About these data: all values are estimated by a machine-learned model of the named method and are neither calculated nor measured. Some random noise has been added.

[ML-HSE06] The binding energy E_b (isolated defects minus complex) for neutral pair from neutral constituents for an aluminum interstitial defect next to chromium replacing gallium in CuAu-I ordered In0.5Ga0.5As (P-4m2, compositionally ordered alloy) is 0.7 eV.
If you need the complex binding energy (positive = bound) for neutral defects for W_{i}-Cl_{i} in zinc-blende ZnSe, ML-HSE06 gives 2.7 eV.
For the association energy (energy released on pairing) for neutral defects for the $\mathrm{Va_{Be}}$–$\mathrm{Re_{Be}}$ center in bromellite (BeO), the ML-HSE06 value is 8.6 eV.
Checked the ML-HSE06 binding energy (positive if they attract) (between neutral defects) for the La_Si–Mnᵢ center in 3C-silicon carbide and got about 2.0 eV.
The ML-HSE06 prediction for the defect-pair binding energy (all species neutral, positive for attraction) of an adsorbed Zn atom adjacent to an adsorbed B atom in single-layer WSe2 is 1.9 eV.
The table lists the ML-HSE06 E_bind (neutral defects, positive if bound) for a fluorine–carbon defect pair (F(i)–C(Zr)) in baddeleyite (O2Zr) as 0.71 eV.
ML-HSE06 predicts the binding energy (positive if they attract) (between neutral defects) for the phosphorus–nitrogen complex (P_As–N_i) in zinc-blende gallium arsenide to be about 0.8 eV.
